crystal; symmetry; system; method; remark; result
triclinic Mg7Zr2Cu4Se11S2; P-1, no. 2; -; ML-r²SCAN+rVV10; -; CBM effective mass 0.7 m₀
rhombohedral NaAg2CoBr6; R3, no. 146; -; ML-hybrid DFT (HSE06); -; predicted energy band gap 1.4 eV
amorphous aluminum hafnium silicon oxynitride (Hf/(Al+Hf+Si) = 0.31, Si/(Al+Hf+Si) = 0.3, N/(N+O) = 0.05); -; -; ML-r²SCAN with HSE06's shift; "a learned potential made the glass; this method failed a lab check"; predicted Tauc band gap 5.4 eV
amorphous Sb49Ge8Se37Te6; -; -; ML-r²SCAN with HSE06's shift; "a learned potential made the glass; this method failed a lab check"; predicted Tauc band gap 0.6 eV
a-Hf0.43Al0.36Si0.21O1.82; -; -; ML-r²SCAN+rVV10; a learned potential made the glass; dens. 6.0 g/cc
BaCo2Xe5F22; Fmmm; -; ML-r²SCAN and HSE06; -; optical dielectric constant 2.4
orthorhombic TmZrH4; Pbam, no. 55; (010) slab; ML-DFT (r2SCAN); -; electron work function 2.8 eV
orthorhombic KBeScTe3; Cmcm, no. 63; -; ML-r²SCAN and r²SCAN+rVV10; -; εs 14
amorphous Sb66Mo18P16 oxide; -; -; ML-r²SCAN+rVV10; a learned potential made the glass; dens. 5.1 g/cc
Ru2B3 contact to ZnO (000-1); -; -; ML-DFT (r2SCAN); -; specific interfacial energy 0.3 J m-2
a-Bi0.52Ti0.48O1.74; -; -; ML-r²SCAN with HSE06's shift; "a learned potential made the glass; this method failed a lab check"; predicted Tauc band gap 3.6 eV
monoclinic MgFe2In3O8; Cm, no. 8; -; ML-r²SCAN+U; -; B0 164 GPa
monoclinic CsEuP4O12; P2_1/c, no. 14; -; ML-hybrid DFT (HSE06); -; predicted energy band gap 3.7 eV
monoclinic Ca2Ge3O8; C2/m, no. 12; -; ML-r²SCAN+U; -; predicted energy band gap 3.9 eV
hexagonal Ta2SiC; P6_3/mmc, no. 194; (0001) slab; ML-DFT (r2SCAN); -; surface energy per unit area 2.6 J m-2
monoclinic BeMoO4; P2/c, no. 13; -; ML-r²SCANh; without LO-TO splitting; top zone-centre optical mode 990 cm-1